The ML-estimated total thermal conductivity of the yttrium aluminum selenide Y3Al5Se12 is 1.30 W/mK at ambient temperature.